Rough figures, taken from calculations and perturbed at random.

Q: What is the approximate HSE06+SOC band offset CBM(GaAs0.4375P0.5625) − CBM(In0.6875Al0.3125P) for the In0.6875Al0.3125P/GaAs0.4375P0.5625 heterojunction, strained to GaAs (001)? A: -0.27 eV.
Going by approximate HSE06+SOC, the band offset CBM(Si0.6875Ge0.3125) − CBM(Ge) for the Ge/Si0.6875Ge0.3125 heterojunction, strained to Si0.5Ge0.5 (001) should be -0.7 eV.
With exchange and correlation described by approximate HSE06+SOC, the band offset CBM(InAs) − CBM(Al0.875Ga0.125Sb) for the Al0.875Ga0.125Sb/InAs heterojunction, strained to InAs (001) is -1.20 eV.
Evaluating the band offset CBM(ZnS0.5625Te0.4375) − CBM(ZnS0.125Se0.875) for the ZnS0.125Se0.875/ZnS0.5625Te0.4375 heterojunction, strained to GaAs (001) with approximate HSE06+SOC gives 0.5 eV.
For the GaAs0.875Sb0.125/Al0.5Ga0.5As heterojunction, strained to GaAs (001), the band offset CBM(Al0.5Ga0.5As) − CBM(GaAs0.875Sb0.125) at the approximate HSE06+SOC level of theory is 0.5 eV.
With the approximate dielectric-dependent hybrid+SOC functional, the band offset CBM(YScO3) − CBM(BaZr0.75Ti0.25O3) for the BaZr0.75Ti0.25O3/YScO3 heterojunction, strained to PrScO3 (001) (remark: this method failed a lab check: barrier for electrons) works out to 1.80 eV.
In this work, the band offset CBM(In0.0625Al0.9375N) − CBM(In0.1875Ga0.8125N) for In0.1875Ga0.8125N/In0.0625Al0.9375N on GaN(0001) at the approximate HSE06+SOC level is 1.6 eV.
Approximate dielectric-dependent hybrid+SOC | the β-Al0.25In0.25Ga1.5O3/β-Ga2O3 heterojunction, strained to β-Al0.25Ga1.75O3 (010) | band offset CBM(β-Ga2O3) − CBM(β-Al0.25In0.25Ga1.5O3) | about 0.05 eV
Method: approximate HSE06+SOC; property: band offset CBM(Zn0.8125Mg0.1875S0.5Se0.5) − CBM(Hg0.5625Zn0.4375S); structure: the Hg0.5625Zn0.4375S/Zn0.8125Mg0.1875S0.5Se0.5 heterojunction, strained to GaAs (001); value: 1.15 eV.
Property: band offset CBM(In0.3125Ga0.6875As) − CBM(InAs0.1875P0.8125); system: the InAs0.1875P0.8125/In0.3125Ga0.6875As heterojunction, strained to InP (001); approximate HSE06+SOC value: about 0.01 eV.
Within approximate dielectric-dependent hybrid+SOC, the band offset CBM(β-Al1.5In0.25Ga0.25O3) − CBM(β-AlGaO3) for the β-AlGaO3/β-Al1.5In0.25Ga0.25O3 heterojunction, strained to β-Ga2O3 (010) comes to about 0.0 eV.
